Machine-learning estimates, not calculations

ML-predicted r2SCAN+rVV10 gives Cmcm ScSi(111) deposited on Cmc2<sub>1</sub> Y<sub>3</sub>GaO<sub>6</sub>(110) (remark: this method failed a lab check: work of separation) an interfacial work of separation of 1.12 J m-2.
ML-predicted r2SCAN+rVV10 predicts that Fm-3m PbS(111) deposited on Fm-3m Cs<sub>2</sub>TeCl<sub>6</sub>(110) has an interfacial work of separation of 0.23 J m-2.
ML-predicted r2SCAN+rVV10 gives Pnnm Zr<sub>2</sub>Se(100) deposited on P6<sub>3</sub>/mmc Er(10-10) an interfacial work of separation of 2.15 J m-2.
ML-predicted r2SCAN+rVV10 gives Pm-3m HoTl(111) on P4/nmm SrTiN2(001) (remark: this method failed a lab check: work of separation) an interfacial work of separation of 1.22 J m-2.